Provenance: each value below was estimated by a machine-learned model emulating the named method, and none was calculated or measured. Some random noise has been added.

Method: ML-estimated r2SCAN; property: segregation energy (best interface site versus semiconductor bulk, negative values favour pile-up); structure: the C_i defect at the buried interface of Mg (hcp)-covered SiGe(001) (remark: an idealized interface); value: -2.0 eV.
The ML-estimated r2SCAN number for the segregation energy (dopant energy at the best interface site minus that inside the semiconductor) of B occupying one Si site where amorphous Ga0.7La0.3O1.5 meets Si(001) (remark: an idealized interface; a learned potential made the glass) is 0.1 eV.
In the case of In substituting for Si at the HfH2/Si(001) interface (remark: an idealized interface), the interfacial segregation energy from ML-estimated r2SCAN is -1.2 eV.
Going by ML-estimated r2SCAN, the segregation energy (best interface site versus semiconductor bulk, negative values favour pile-up) for an interstitial Al atom at the interface between amorphous Zr0.6Tm0.4O1.54N0.17 and Si(001) (remark: an idealized interface; a learned potential made the glass) should be about -7.5 eV.
The entry for interstitial Pd at the junction of Hf5Si3 and Ge(001) (remark: an idealized interface) records the ML-estimated r2SCAN best-site segregation energy as -1.9 eV.
The best-site segregation energy (interface minus semiconductor interior) obtained with ML-estimated r2SCAN for Bi occupying one Si site at the interface between CuTe and Si(001) (remark: an idealized interface) is -1.31 eV.
